Surrogate-model predictions

ML-HSE06 hybrid DFT gives the P(O)-S(O) associate in MgO (magnesium oxide) (Fm3̄m, cubic) a binding energy for (P(O)-S(O))⁻ from P(O)⁻ + S(O)⁰ (positive = bound) of 0.22 eV.

ML-estimated HSE06 hybrid DFT predicts that Be on Sn's site next to Zn on Sn's site in rutile SnO2 (P42/mnm) has a binding energy for (Be(Sn)-Zn(Sn))⁻ from Be(Sn)⁰ + Zn(Sn)⁻ (positive = bound) of 1.41 eV.

estimated HSE06 hybrid DFT predicts that the C(Si)-Cd(Si) associate in beta-silicon nitride has a binding energy for (C(Si)-Cd(Si))⁰ from C(Si)⁰ + Cd(Si)⁰ (positive = bound) of 1.47 eV.

ML-estimated HSE06 hybrid DFT gives the Cuᵢ-Kᵢ associate in α-quartz silica (remark: shallow levels aren't counted) an ε(2−/0) − Ev of 7.54 eV.

ML-estimated HSE06 hybrid DFT predicts that Ru on C's site next to interstitial H in 3C-SiC (F-43m) (remark: shallow levels aren't counted) has an ε(0/+) − Ev of 2.07 eV.

estimated HSE06 hybrid DFT gives interstitial N next to interstitial O in wurtzite GaN (P63mc) a binding energy for (Nᵢ-Oᵢ)³⁺ from Nᵢ²⁺ + Oᵢ⁺ (positive = bound) of 1.38 eV.

ML-HSE06 hybrid DFT gives the Si(O)-Cuᵢ associate in ordered Hf₀.₅Zr₀.₅O₂ (Pc, monoclinic) (an ordered alloy) a binding energy for (Si(O)-Cuᵢ)⁵⁺ from Si(O)⁴⁺ + Cuᵢ⁺ (positive = bound) of 0.2 eV.

ML-estimated r2SCAN meta-GGA gives diffusion of the Ag(Pt)-Vac(Pt) complex in fcc platinum a migration barrier of 1.45 eV.

ML-estimated HSE06 hybrid DFT gives Ti on Ge's site next to a vacancy of Ge in alpha-quartz GeO2 (P3121) (remark: shallow levels aren't counted) an ε(0/+) − Ev of 1.13 eV.

ML-HSE06 hybrid DFT gives Be on Hf's site next to Sc on Hf's site in HfO2 (Pca21) a binding energy for Fermi energy at the conduction band edge (positive = bound) of -0.18 eV.

surrogate HSE06 hybrid DFT gives Pdᵢ migration in tetragonal zirconia (q=+1) a migration barrier of 1.75 eV.

ML-estimated HSE06 hybrid DFT gives the Si(Ga)-Cᵢ associate in cubic gallium arsenide a binding energy for (Si(Ga)-Cᵢ)⁻ from Si(Ga)⁺ + Cᵢ⁻ + e⁻ (positive = bound) of 0.98 eV.